Surrogate-model predictions

We ran estimated HSE06 on a nearest-neighbor pair of a K_i interstitial and substitutional Ag on the Al sublattice in theta-Al2O3 (remark: shallow levels aren't counted) and found that its (0/-1) level measured from the valence band maximum is 1.78 eV.

We ran estimated HSE06 on the nearest-neighbour pair of one W atom in place of a host In atom and substitutional W on the In site in cubic In2O3 and found that its complex binding energy for total charge +5 is -1.73 eV.